Formula & Space group & Functional & Absorption cross section per particle volume (C$_{abs}$/V) for a small sphere immersed in water, 700 to 1350 nm [μm²/μm³] \\
\hline
PdMo$_{5}$Ti$_{4}$ & P4/mmm, tetragonal & ML-r²SCAN & 3.46 \\
MoMnRh2 & P4/mmm & ML-r²SCAN & 3.09 \\